ML estimates for real and hypothetical materials (not simulated directly).

[ML-DFT (r2SCAN)] ScPt3 deposited on c-BN(110): interface energy = 3.53 J/m²
[ML-DFT (r2SCAN)] HAlO2 in P21 (remark: without LO-TO splitting): top optical phonon = 2631 cm⁻¹
[ML-r²SCAN+rVV10 with HSE06 band edges] monolayer Bi2Se3/NiAl(110) (remark: this method failed a lab check): electron barrier = -0.71 eV
[ML-r²SCAN+rVV10] ordered Ba0.25Sr0.5Ca0.25S in P2/m (remark: without LO-TO splitting): top optical phonon = 265 cm⁻¹
[ML-HSE06 with spin–orbit coupling] Ga0.125Al0.875As/Ga0.75In0.25As heterojunction on GaAs(001) (remark: this method failed a lab check): electron barrier from the first layer into the second = -0.41 eV
[ML-DFT (r2SCAN)] solid solution of gold in nickel at a temperature of 900 K: free energy of segregation to grain boundaries = -0.59 eV
[ML-DFT (r2SCAN)] PuH2 (plutonium dihydride) in Fm-3m, (110)-oriented surface: work function = 2.23 eV
[ML-r²SCAN+rVV10 with HSE06 band edges] Ti3AlC2(0001) (P6_3/mmc) contact on GaN(110) (F-43m) (remark: this method failed a lab check): electron barrier = 0.59 eV
[ML-DFT (r2SCAN)] Eu2ScSbO6 in Fm-3m: static permittivity = 27.0
[ML-DFT (r2SCAN)] Hf3NbAu2N2 in R-3m, (01-18) surface: work function = 3.65 eV
[ML-DFT (r2SCAN)] Sr8Ni4O15 in Pmmm (remark: without LO-TO splitting): top optical phonon = 625 cm⁻¹
[ML-r²SCAN+rVV10] TlTbBr4(010) surface in P2/c (remark: 4f levels left out): ionization potential = 6.76 eV
[ML-DFT (r2SCAN)] Cr2CuMg(110) surface in Fm-3m: surface energy = 1.51 J/m²
[ML-DFT (r2SCAN)] a-Hf0.68Zr0.17Al0.1Si0.05O1.04N0.61 (remark: a learned potential made the glass): static dielectric constant = 22.2
[ML-hybrid DFT (HSE06)] Ba3Y2US6 in C2/m: estimated band gap = 0.00 eV
[ML-DFT (r2SCAN)] Mo2ReC3 in P-6m2, (11-20) surface: surface energy = 3.62 J/m²
[ML-DFT (r2SCAN)] Ca24AuHf3O32 in P4/mmm: hole mass = 7.7 m_e
[ML-optB86b-vdW] Ni5Te in P-62m: estimated band gap = 0.00 eV
[an ML model of a learned potential] a-(Al2O3)0.52(SiO2)0.374(Y2O3)0.106: density = 3.09 g/cm³
[ML-HSE06 with spin–orbit coupling] GaSb0.5As0.5/Ga0.8125Al0.1875As heterojunction on In0.75Al0.25As(001) (remark: this method failed a lab check): hole barrier from the first layer into the second = 0.26 eV
[ML-DFT (r2SCAN)] Ba2Ag3InZn4 in P-4m2: bulk modulus = 49.7 GPa
[ML-r²SCAN+rVV10] Ti3O(001) surface in Cmme: work function = 4.09 eV
[ML-DFT (r2SCAN)] Rh7Ag in C2/m: plasma frequency = 5.41 eV
[ML-r²SCAN+rVV10] VWTe4 homobilayer (remark: this method failed a lab check): work of separation = 0.357 J/m²